Surrogate-model predictions

Q: What does ML-r2SCAN+rVV10 give for ruthenium aluminide (100) [Pm-3m] grown on hafnium digermanide (021) [Cmcm]?
A: The W_sep is 4.29 J/m2.

Q: What does ML-r2SCAN+rVV10 give for MnPd(001) [P4/mmm] grown on strontium zirconate (101) [Pnma] (remark: this method failed a lab check: work of separation)?
A: The W_sep is 1.73 J/m2.

Q: What does ML-r2SCAN+rVV10 give for Nb4AlC3(0001) [P63/mmc] grown on platinum manganese (101) [P4/mmm]?
A: The W_sep is 4.23 J/m2.

Task: estimate the ML-r2SCAN+rVV10 result for boron phosphide (110) [F-43m] grown on beryllium aluminate (010) [Pnma].
Answer: W_sep 1.48 J/m2

Q: What does ML-r2SCAN+rVV10 give for FeCo(110) [Pm-3m] grown on LaMg3(100) [Fm-3m]?
A: The W_sep is 2.78 J/m2.

Q: What does ML-r2SCAN+rVV10 give for Immm CsO(010) on P4/nmm Ba2OTe(001)?
A: The W_sep is 0.36 J/m2.

Task: estimate the ML-r2SCAN+rVV10 result for germanium selenide (001) [Pnma] grown on copper gallium diselenide (110) [I-42d].
Answer: W_sep 0.45 J/m2

Task: estimate the ML-r2SCAN+rVV10 result for ZrRh3(111) [Pm-3m] grown on niobium digermanide (10-10) [P6222].
Answer: W_sep 3.84 J/m2

Task: estimate the ML-r2SCAN+rVV10 result for YPt2(111) [Fd-3m] grown on molybdenum ditelluride (001) [P21/m].
Answer: W_sep 1.58 J/m2

Q: What does ML-r2SCAN+rVV10 give for Cmcm BaPdS2(110) on I41/amd ScPO4(100)?
A: The W_sep is 0.53 J/m2.

Q: What does ML-r2SCAN+rVV10 give for magnesium(0001) [P63/mmc] grown on calcium(110) [Fm-3m]?
A: The W_sep is 1.08 J/m2.

Q: What does ML-r2SCAN+rVV10 give for gold(100) [Fm-3m] grown on aluminum phosphide (100) [F-43m] (remark: this method failed a lab check: work of separation)?
A: The W_sep is 1.8 J/m2.